Properties predicted by machine learning for known or invented materials

crystal	method	remark	unrelaxed work of separation [J/m^2]
a-Al₂O₃ with a crystalline Ti₃ScC₄ metal gate, interfacial oxygen 7 nm⁻²	ML-r²SCAN	a learned potential made the glass	2.28